# Predictions of a model fitted to DFT for real and hypothetical materials (not simulated directly)

ML-r2SCAN+rVV10 run on C11H8AgN3O3Si [P-1] finished: average electron effective mass = 5.9 m_0
ML-r2SCAN+rVV10 run on AlS3 [P21/m] finished: average electron effective mass = 0.55 m_0
ML-r2SCAN meta-GGA run on RbNi2(SeO4)2(OH)·H2O [Cm] finished: average electron effective mass = 0.54 m_0
ML-r2SCAN meta-GGA run on strontium sulfate (SrSO4) [P21/c] finished: average electron effective mass = 0.50 m_0
ML-r2SCAN meta-GGA run on Nd2MoN4 [Fd-3m] finished: average electron effective mass = 0.50 m_0
ML-r2SCAN meta-GGA run on O4PdTi [Pbcn] finished: average electron effective mass = 1.16 m_0
ML-r2SCAN meta-GGA run on RbNd2YS4O15 [P-1] finished: average electron effective mass = 8.4 m_0
ML-r2SCAN+rVV10 run on BBi5S9 [Cm] finished: average electron effective mass = 0.44 m_0